Estimated by a model fitted to DFT

When TiSe2(0001) deposited on hexagonal CdS(10-10) is calculated with ML-predicted r2SCAN+rVV10 (remark: this method failed a lab check: work of separation), the work of separation is 0.28 J/m².
We ran ML-predicted r2SCAN+rVV10 on Zr5Si3(10-10) deposited on SrTa2O6(100) (remark: this method failed a lab check: work of separation) and found that its work of separation is 2.09 J/m².
When Nb3Au(111) deposited on RbLaSe2(0001) is calculated with ML-predicted r2SCAN+rVV10 (remark: this method failed a lab check: work of separation), the work of separation is 0.34 J/m².
We ran ML-predicted r2SCAN+rVV10 on ScSb(100) deposited on Tc(0001) and found that its work of separation is 2.57 J/m².
We ran ML-predicted r2SCAN+rVV10 on Ru(0001) deposited on tetragonal MoO2(001) and found that its work of separation is 2.42 J/m².
When Pb(001) on Y-ended YB2(0001) (aluminium diboride structure) is calculated with ML-predicted r2SCAN+rVV10 (remark: this method has passed no lab check, and failed one on pairs that react), the work of separation is 1.67 J/m².
We ran ML-predicted r2SCAN+rVV10 on P-43m Cu3VSe4(100) on I-42d ZnSiAs2(100) and found that its work of separation is 0.45 J/m².
We ran ML-predicted r2SCAN+rVV10 on Pm-3m Ca3SnO(110) on P2/c MgWO4(010) and found that its work of separation is 0.81 J/m².
We ran ML-predicted r2SCAN+rVV10 on Pt3Sn(111) on PtSi(011) (MnP structure) (remark: this method has passed no lab check, and failed one on pairs that react) and found that its work of separation is 2.95 J/m².
When Ni(111) deposited on ZnTe(111)B is calculated with ML-predicted r2SCAN+rVV10 (remark: this method failed a lab check: work of separation), the work of separation is 1.8 J/m².
When P63/mcm Nb5N6(10-10) on P21/m NbSe3(001) is calculated with ML-predicted r2SCAN+rVV10, the work of separation is 1.8 J/m².
We ran ML-predicted r2SCAN+rVV10 on Nb(110) deposited on TiPtGe(110) (remark: this method failed a lab check: work of separation) and found that its work of separation is 3.91 J/m².
We ran ML-predicted r2SCAN+rVV10 on P21/c MoO2(100) on I4/mcm Nb5Ge3(101) and found that its work of separation is 2.78 J/m².
We ran ML-predicted r2SCAN+rVV10 on CoSn2(100) deposited on GaTe(20-1) (remark: this method failed a lab check: work of separation) and found that its work of separation is 0.36 J/m².
We ran ML-predicted r2SCAN+rVV10 on Bi2Se3(0001) deposited on Cs2PbCl6(111) and found that its work of separation is 0.2 J/m².
When Ir(111) deposited on In2Ge2O7(010) is calculated with ML-predicted r2SCAN+rVV10 (remark: this method failed a lab check: work of separation), the work of separation is 1.72 J/m².